According to ML-r2SCAN+U, tetragonal Fr2FeF4 in I4/mmm, No. 139 has a highest phonon frequency of 416 cm-1.

At the ML-DFT (r2SCAN) level, monoclinic Mg5Zn2 in C2/c, No. 15 shows a highest phonon frequency of 290 cm-1.

At the ML-r2SCAN+rVV10 level, tetragonal LiGa3P2Se2 in P-4m2, No. 115 shows a highest phonon frequency of 436 cm-1.

At the ML-r2SCAN+U level, rhombohedral Ca3CrO6 in R-3, No. 148 shows a highest phonon frequency of 722 cm-1.

According to ML-DFT (r2SCAN), monoclinic Al5MoHIr3 in P2_1/c, No. 14 has a highest phonon frequency of 929 cm-1.

According to ML-DFT (r2SCAN), tetragonal Cu2BeGeO4 in I-42m, No. 121 has a highest phonon frequency of 868 cm-1.

According to ML-DFT (r2SCAN), orthorhombic Eu3CuO2S3 in Pnma, No. 62 has a highest phonon frequency of 510 cm-1.

At the ML-DFT (r2SCAN) level, rhombohedral CaTi6O13 in R-3, No. 148 shows a highest phonon frequency of 836 cm-1.